Machine-learning estimates, not calculations

Crystal  Functional  Remark  Result
Fm-3m LuS(100) on Fm-3m ScSb(100)  ML-estimated r2SCAN+rVV10  -  separation work 0.9 J m-2
body-centered cubic tungsten(110)/hafnium(0001) interface  ML-estimated r2SCAN+rVV10  -  separation work 5.1 J m-2
Cu3Au(111) deposited on pentamolybdenum trisilicide (101)  ML-estimated r2SCAN+rVV10  this method has passed no lab check, and failed one on pairs that react  ideal work of separation (W_sep) 3.3 J m-2
titanium monoxide (20-1)/technetium(10-11) interface  ML-estimated r2SCAN+rVV10  -  separation work 3.6 J m-2
P6/mmm SrAg5(0001) on I4/mmm MoSi2(101)  ML-estimated r2SCAN+rVV10  -  separation work 2.3 J m-2
Pt2Ge(11-21)/Ti3InN(111) interface  ML-estimated r2SCAN+rVV10  -  separation work 4.2 J m-2
I4/mcm Hf2Si(101) on R-3m RbTbSe2(10-11)  ML-estimated r2SCAN+rVV10  this method failed a lab check: work of separation  separation work 1 J m-2
TiGa3(001)/BaCu2O2(001) interface  ML-estimated r2SCAN+rVV10  this method failed a lab check: work of separation  separation work 1.7 J m-2
V3Ge(111)/niobium phosphide (001) interface  ML-estimated r2SCAN+rVV10  -  separation work 4.8 J m-2
palladium monogermanide (011)/Ti3Se4(11-20) interface  ML-estimated r2SCAN+rVV10  -  separation work 0.8 J m-2
hafnium dihydride (101)/titanium dioxide (110) (P42/mnm) interface  ML-estimated r2SCAN+rVV10  this method failed a lab check: work of separation  separation work 1.7 J m-2
copper monotelluride (001)/zinc cyanamide (110) interface  ML-estimated r2SCAN+rVV10  this method failed a lab check: work of separation  separation work 0.3 J m-2
rubidium chloride (110)/praseodymium oxyselenide (01-11) interface  ML-estimated r2SCAN+rVV10  -  separation work 0.4 J m-2
terbium monotelluride (100)/gold(I) iodide (001) interface  ML-estimated r2SCAN+rVV10  this method failed a lab check: work of separation  separation work 0.6 J m-2
scandium diboride (10-11)/NdGa2(10-11) interface  ML-estimated r2SCAN+rVV10  -  separation work 2.4 J m-2
ZrNi3(10-11)/YCo5(10-10) interface  ML-estimated r2SCAN+rVV10  -  separation work 4.4 J m-2